## AgAlTeSe (I212121), substitutional promethium on the silver site
ML-DFT-HSE06 results
remark: further charges may be stable; 4f levels left out
transition level above valence band (+1/0): 1.74 eV

## Mg3WO6 (magnesium tungsten oxide) (R-3), substitutional niobium on the tungsten site
ML-DD-RSH-CAM results
remark: further charges may be stable
transition level above valence band (+1/0): 1.65 eV

## MgCdTe2 (magnesium cadmium telluride) (R3m), substitutional aluminum on the magnesium site
ML-DFT-HSE06 results
remark: further charges may be stable
transition level above valence band (+1/0): 2.21 eV

## CuMgInTe3 (copper magnesium indium telluride) (C2221), antisite tellurium on the indium sublattice
ML-DFT-HSE06 results
remark: further charges may be stable
transition level above valence band (+1/0): 0.44 eV

## pyrochlore Tl2Ge2O7, native oxygen interstitial
ML-r2SCAN with HSE06 band edges results
remark: further charges may be stable
transition level above valence band (+1/0): 1.03 eV

## Cu2SiSeS2 (Imm2), substitutional magnesium on the copper site
ML-DFT-HSE06 results
remark: further charges may be stable
transition level above valence band (+1/0): 1.23 eV

## ZnGeO3 (R-3), substitutional aluminum on the zinc site
ML-r2SCAN with HSE06 band edges results
remark: further charges may be stable
transition level above valence band (+1/0): 4.46 eV

## NdNbO4 (neodymium niobium oxide) (C2/c), substitutional iodine on the oxygen site
ML-DFT-HSE06 results
remark: further charges may be stable; 4f levels left out
transition level above valence band (+1/0): 3.77 eV

## Ca2MgSe3 (P4/mmm), interstitial Se
ML-DFT-HSE06 results
remark: further charges may be stable
transition level above valence band (+1/0): 0.34 eV

## RaSr2O3 (radium strontium oxide) (Immm), substitutional chlorine on the oxygen site
ML-DFT-HSE06 results
remark: further charges may be stable
transition level above valence band (+1/0): 3.88 eV

## Nb3Pt2Te5 (niobium platinum telluride) (I-43m), substitutional fluorine on the tellurium site
ML-DFT-HSE06 results
remark: further charges may be stable
transition level above valence band (+1/0): 0.61 eV

## As2Te3 (P31), antisite tellurium on the arsenic sublattice
ML-DFT-HSE06 results
remark: further charges may be stable
transition level above valence band (+1/0): 0.67 eV